ML estimates for materials that may not exist:

Crystal & Space group & Case & Functional & Remark & Formation energy with Fermi level in mid gap [eV] \\
\hline
CsSe3TbZn & Cmcm, No. 63 & iron on the zinc site (Fe_Zn), at the chemical potential limit most favorable to the defect & ML-r2SCAN+rVV10 with HSE06 band edges & further charges may be stable & 0.20 \\
La4N2S3 & C2/c, No. 15 & nitrogen antisite on the sulfur site (N_S), at the chemical potential limit most favorable to the defect & ML-r2SCAN+rVV10 with HSE06 band edges & further charges may be stable & 1.47 \\
Ca4Nb2O9 & P2_1/c, No. 14 & zirconium on the niobium site (Zr_Nb), at the chemical potential limit most favorable to the defect & ML-r2SCAN with HSE06 band edges & further charges may be stable & -0.32 \\
Cs2SbAs2 & Fmmm & Cs on As's site, in the growth that favours it most & ML-r2SCAN+rVV10 with HSE06 band edges & further charges may be stable & 1.77 \\